A fitted model's guesses (not first-principles results)

- BaHfxTi1−xO3 (x = 0.75)/CaHfxSn1−xO3 (x = 0.25) (substrate: Sr0.5Pb0.5HfO3(001)): an ML model of a dielectric-dependent hybrid+SOC (remark: this method failed a lab check) valence band offset (BaHf0.75Ti0.25O3 relative to CaHf0.25Sn0.75O3) 0.43 eV
- β-(AlxGa1−x)2O3 (x = 0.375)/β-AlGaO3 (substrate: β-Al1.25Ga0.75O3(−201)): an ML model of a dielectric-dependent hybrid+SOC (remark: this method failed a lab check) valence band offset (β-Al0.75Ga1.25O3 relative to β-AlGaO3) 0.07 eV
- Pt(110)/ML SnSe2 junction: ML-r²SCAN+rVV10 unrelaxed work of separation W_sep 2.59 J/m²
- a-Ga34Ge11Si6As49: an ML model of a learned potential mass density 4.71 g/cm³
- a-Nb35Te18S47: ML-r²SCAN with HSE06's shift (remark: a learned potential made the glass; this method failed a lab check) predicted band gap energy by the Tauc method 1.69 eV
- amorphous As5Te67S28: ML-r²SCAN with HSE06's shift (remark: a learned potential made the glass; this method failed a lab check) predicted band gap energy by the Tauc method 0.59 eV
- Sc12V2Sn3GePd17 (R-3m, rhombohedral): ML-r²SCAN, quasi-harmonic to first order direction-averaged linear expansion coefficient αL(300 K) computed with the r2SCAN functional 12.7 10⁻⁶/K
- Br solute in hcp Co at 600 K: ML-DFT (r2SCAN) segregation free energy at grain boundaries (ΔF_seg) -1.11 eV
- CaxPb1−xHfO3 (x = 0.5)/YScxLu1−xO3 (x = 0.5) (substrate: LaInO3(001)): an ML model of a dielectric-dependent hybrid+SOC (remark: this method failed a lab check) valence band offset (Ca0.5Pb0.5HfO3 relative to YSc0.5Lu0.5O3) 0.60 eV
- Hg3Cd4Se4S3 (I-4m2, tetragonal): ML-r²SCAN+rVV10 conduction-band effective mass 0.069 m_0
- hafnium lanthanum vanadium oxide Hf2LaV2O7 (I4/mmm, tetragonal), (101) face: ML-DFT (r2SCAN) WF 2.74 eV
- Co2MoPd10Pt5 intermetallic (P4/mmm, tetragonal): ML-DFT (r2SCAN) plasma energy ħω_p 4.18 eV
- CsBa6I5 (C2/m): ML-r²SCAN+rVV10 plasma energy ħω_p 2.24 eV
- BaMn2OTe2 (Pmmn, orthorhombic): an ML model of a calculation of effective masses (r²SCAN on HSE06's structure, without spin-orbit coupling) average hole effective mass 1.25 m_0
- ScIn3/InAlP2(110): ML-DFT (r2SCAN) interfacial energy σ 0.34 J/m²
- cubic BaNbO3(110)/calcium ferrite-type SrIn2O4(100) interface: ML-r²SCAN+rVV10 with HSE06 band edges (remark: this method failed a lab check) n-type barrier height -0.25 eV